Neural-network predictions for real and hypothetical materials (not calculations).

We ran ML-DFT-r2SCAN on GaScO3 [I-4m2] (for T = 300 K) and found that its isotopically pure lattice thermal conductivity is 23.2 W/(m K).